Gd$_4$AgAu$_3$ (Pm, #6)
functional: ML-DFT-r2SCAN
interband ε2 (5 eV): 6.39

TaCu$_2$ (Fd$\bar{3}$m, #227)
functional: ML-DFT-r2SCAN
interband ε2 (5 eV): 8.19

Ni$_7$Mn (Fm$\bar{3}$m, #225)
functional: ML-DFT-r2SCAN
interband ε2 (5 eV): 5.36

Ca$_9$MgIn$_9$CoGe$_6$Pt$_5$ (P4/nmm, #129)
functional: ML-DFT-r2SCAN
interband ε2 (5 eV): 6.13

Pd$_3$Mo$_2$Ir (Cmmm, #65)
functional: ML-DFT-r2SCAN
interband ε2 (5 eV): 7.72

ScTiCoNi (F$\bar{4}$3m, #216)
functional: ML-DFT-r2SCAN
interband ε2 (5 eV): 10.2

FNiPdIn (Pmma, #51)
functional: ML-DFT-r2SCAN
interband ε2 (5 eV): 4.90

MgRh6Al (P4/mmm)
functional: ML-DFT-r2SCAN
interband ε2 (5 eV): 5.50

ordered Hf$_{0.5}$Zr$_{1.5}$SnC (P3m1, #156)
functional: ML-DFT-r2SCAN
interband ε2 (5 eV): 10.6

La2Ga6Al (P-3m1)
functional: ML-DFT-r2SCAN
interband ε2 (5 eV): 7.00

Hf$_3$Rh$_4$Be (P4/mmm, #123)
functional: ML-DFT-r2SCAN
interband ε2 (5 eV): 13.9

Sc4CoRhCu2 (P-3)
functional: ML-DFT-r2SCAN
interband ε2 (5 eV): 9.4

Ag$_4$InMg (C2/m, #12)
functional: ML-DFT-r2SCAN
interband ε2 (5 eV): 2.92

Cu$_2$Sn$_3$ (C2/c, #15)
functional: ML-DFT-r2SCAN
interband ε2 (5 eV): 4.86

MgAg$_6$Sn$_2$ (P4$_2$/mnm, #136)
functional: ML-DFT-r2SCAN
interband ε2 (5 eV): 3.72

NdRh4B4 (P42/n)
functional: ML-DFT-r2SCAN
interband ε2 (5 eV): 8.9

La18Hf2Be17Sb3Pd3 (Pmm2)
functional: ML-DFT-r2SCAN
interband ε2 (5 eV): 6.48

Sc$_5$BSe$_3$ (P6$_3$/mcm, #193)
functional: ML-DFT-r2SCAN
interband ε2 (5 eV): 8.46

Ca$_{20}$Co$_3$Ag$_6$Pd$_9$Ru$_2$ (Fmmm, #69)
functional: ML-DFT-r2SCAN
interband ε2 (5 eV): 3.69

Cu$_5$Se$_3$ (P2$_1$/c, #14)
functional: ML-r2SCAN+rVV10
interband ε2 (5 eV): 8.35

Y$_6$SP$_3$Se$_2$ (C2/m, #12)
functional: ML-DFT-r2SCAN
interband ε2 (5 eV): 7.90

V$_2$GaFeCo$_2$ (Cmmm, #65)
functional: ML-DFT-r2SCAN
interband ε2 (5 eV): 8.6

Sr$_3$Al$_7$Sb$_3$Pd$_9$ (C2/m, #12)
functional: ML-DFT-r2SCAN
interband ε2 (5 eV): 6.10

Cr$_2$CoAl (I4/mmm, #139)
functional: ML-DFT-r2SCAN
interband ε2 (5 eV): 8.6